orthorhombic RhBe (Pnma, No. 62) by ML-PBEsol + SOC -> electron-phonon resistivity at 300 K 14.0 μΩ-cm
trigonal Cr4Fe9Bi3B2 (P3m1, No. 156) by ML-DFT (PBEsol) -> electron-phonon resistivity at 300 K 123 μΩ-cm
rhombohedral BaCa3Ta8N8 (R-3m, No. 166) by ML-DFT (r2SCAN) -> electron-phonon resistivity at 300 K 45.0 μΩ-cm
monoclinic La8Rh5C12 (C2/m, No. 12) by ML-DFT (PBEsol) -> electron-phonon resistivity at 300 K 121 μΩ-cm
tetragonal Ta2CrB2 (P4/mbm, No. 127) by ML-DFT (r2SCAN) -> electron-phonon resistivity at 300 K 28.6 μΩ-cm
tetragonal BaPdIn3 (I4mm, No. 107) by ML-PBEsol + SOC -> electron-phonon resistivity at 300 K 21.6 μΩ-cm
hexagonal NiTa3S6 (P6322, No. 182) by ML-DFT (PBEsol) -> electron-phonon resistivity at 300 K 93 μΩ-cm
monoclinic NiBe3 (P21/m, No. 11) by ML-PBEsol + SOC -> electron-phonon resistivity at 300 K 12.3 μΩ-cm
In6SnBi (P4/mmm) by ML-DFT (r2SCAN) -> electron-phonon resistivity at 300 K 21.5 μΩ-cm
Lu4Ni2C5 (Pmm2) by ML-DFT (r2SCAN) -> electron-phonon resistivity at 300 K 47 μΩ-cm
monoclinic Pr3AlCuGe3Os3 (C2/m, No. 12) by ML-DFT (r2SCAN) -> electron-phonon resistivity at 300 K 91 μΩ-cm
tetragonal BaY6ThON7 (P4/mmm, No. 123) by ML-DFT (PBEsol) -> electron-phonon resistivity at 300 K 27.5 μΩ-cm
monoclinic Hf3Be2C4 (C2/c, No. 15) by ML-DFT (r2SCAN) -> electron-phonon resistivity at 300 K 22.0 μΩ-cm
tetragonal LaNi2PtB (P4mm, No. 99) by ML-DFT (r2SCAN) -> electron-phonon resistivity at 300 K 16.5 μΩ-cm
tetragonal CsBi8RhAu3 (I4/mmm, No. 139) by ML-DFT (r2SCAN) -> electron-phonon resistivity at 300 K 72 μΩ-cm
tetragonal CaNiBN (P4/nmm, No. 129) by ML-DFT (r2SCAN) -> electron-phonon resistivity at 300 K 27.3 μΩ-cm
orthorhombic YNi2In (Pmma, No. 51) by ML-DFT (r2SCAN) -> electron-phonon resistivity at 300 K 21.5 μΩ-cm
Y3In5 (Cmcm) by ML-DFT (r2SCAN) -> electron-phonon resistivity at 300 K 44.8 μΩ-cm
TiHf2Sb (P42/mmc) by ML-DFT (r2SCAN) -> electron-phonon resistivity at 300 K 95 μΩ-cm
tetragonal TaLaN2 (P4/mmm, No. 123) by ML-PBEsol + SOC -> electron-phonon resistivity at 300 K 25.1 μΩ-cm
hexagonal ZrCu3Al2 (P63/mmc, No. 194) by ML-DFT (r2SCAN) -> electron-phonon resistivity at 300 K 24.4 μΩ-cm
hexagonal Zr3SiC2 (P63/mmc, No. 194) by ML-DFT (r2SCAN) -> electron-phonon resistivity at 300 K 26.7 μΩ-cm
hexagonal HfAl2 (P63/mmc, No. 194) by ML-DFT (r2SCAN) -> electron-phonon resistivity at 300 K 36.0 μΩ-cm
UZr2C3 (Fddd) by ML-PBEsol + SOC -> electron-phonon resistivity at 300 K 39.6 μΩ-cm